- NaErW₂O₈ (space group C2/c), (001)-oriented surface, from the bulk band edges: ML-HSE06 hybrid DFT (remark: 4f levels left out) ionization potential 8.78 eV